Surrogate-model predictions

Re(0001) deposited on Na2S(110) / ML-r2SCAN+rVV10 (remark: this method failed a lab check: work of separation) / work per unit area to separate the interface into two free surfaces: 1.1 J/m2
t-HfO2(001) deposited on MgWO4(010) / ML-r2SCAN+rVV10 / work per unit area to separate the interface into two free surfaces: 0.89 J/m2